Estimates, from a fitted model

# ML-estimated melting point [K]; ML-estimated thermal conductivity κ [W/(cm K)]; ML-estimated energy of formation [eV/atom]
KLi(NH<sub>2</sub>)<sub>2</sub> is 577 0.022 -0.41
In2TeSe2 is 1072 0.011 -0.56
EuP2S3Se is 903 0.014 -0.88
Mo<sub>3</sub>Pb intermetallic is 1929 0.29 0.20
Na<sub>2</sub>ZrS<sub>3</sub> (sodium zirconium sulfide) is 1401 0.020 -1.70
Ag<sub>3</sub>B<sub>7</sub>O<sub>12</sub> is 1019 0.038 -2.15
Cs<sub>11</sub>Pr<sub>3</sub>WCl<sub>24</sub> (cesium praseodymium tungsten chloride) is 922 0.0047 -2.24
Cr0.06Fe0.94SnB2O6 is 1528 0.077 -2.23
Y<sub>26</sub>In<sub>9</sub>Ru<sub>8</sub> intermetallic is 1313 0.013 -0.51
Si<sub>6</sub>I<sub>4</sub>O<sub>2</sub> is 855 0.025 -0.68
TaO<sub>2</sub>I is 1503 0.033 -2.34
K<sub>2</sub>MgIr<sub>5</sub>O<sub>12</sub> (potassium magnesium iridium oxide) is 1522 0.042 -1.26
Er<sub>3</sub>Sc<sub>6</sub>CrCo<sub>3</sub>S<sub>18</sub> is 1597 0.017 -1.74
HoS0.9504Se0.0396O0.006 is 2487 0.25 -2.27
PbPd intermetallic (No. 194) is 989 0.35 -0.37
ScSbO3 (R-3c) is 1448 0.042 -2.66
YSe<sub>3</sub>O<sub>4</sub>F<sub>7</sub> is 536 0.011 -2.10
Zn<sub>5</sub>O<sub>3</sub> (zinc oxide) is 1263 0.040 -1.19
Rb<sub>2</sub>CdBr<sub>4</sub> (rubidium cadmium bromide) is 776 0.0068 -1.67
SrGe<sub>4</sub> (strontium germanide) is 932 0.09 -0.30
IF is 352 0.012 -0.87
Ho<sub>5</sub>Al<sub>3</sub> intermetallic is 1370 0.028 -0.43
CuSI<sub>2</sub>O<sub>11</sub> is 610 0.025 -0.63
TiMn intermetallic is 1671 0.23 -0.27
ReHO<sub>4</sub> is 507 0.026 -1.43
CoSbS3 is 939 0.021 -0.38
ScBr<sub>2</sub> (scandium bromide) is 1116 0.021 -1.83
SbF<sub>5</sub> is 374 0.026 -2.26
Nd2SnH4I4Br2 is 659 0.0066 -1.10
V<sub>7</sub>C<sub>3</sub> (vanadium carbide) is 2322 0.21 -0.50
SnTi<sub>3</sub> intermetallic is 1765 0.09 -0.38
CoHfSi (cobalt hafnium silicide) is 2129 0.063 -0.86